Machine-learning estimates, not calculations

At the ML-predicted r²SCAN+rVV10 level, a WSi2(110)/MgGeP2(110) stack (remark: this method failed a lab check: work of separation) shows a W_sep of 1.9 J/m^2.
According to ML-predicted r²SCAN+rVV10, a V2AlC(0001)/RbLaS2(0001) stack (remark: this method failed a lab check: work of separation) has a W_sep of 0.4 J/m^2.
At the ML-predicted r²SCAN+rVV10 level, a Ni2Si(001)/PtAl(100) stack shows a W_sep of 3 J/m^2.
At the ML-predicted r²SCAN+rVV10 level, a Zr5Si3(10-11)/KYS2(10-14) stack (remark: this method failed a lab check: work of separation) shows a W_sep of 1.3 J/m^2.